# Output of a DFT surrogate for known or invented materials (not simulated directly)

ML-r2SCAN+rVV10 with HSE06 band edges run on single-layer ZrS2 on a ZrSiTe electrode (remark: this method failed a lab check) finished: electron barrier height = 0.29 eV